Within ML-r²SCAN+U shifted to the HSE06 gap, Rb3SrNi2F9 (P-3m1, No. 164) is found to have a direct absorption edge (α = 10 μm⁻¹) of 7.13 eV. A Eu(Sr) center in SrZn2O3 (Immm, No. 71) (in the growth that favours it most) was studied in ML-r²SCAN with HSE06 band edges (remark: further charges may be stable), where its energy of formation for net charge +1 with the electron chemical potential at the VBM equals -1.61 eV.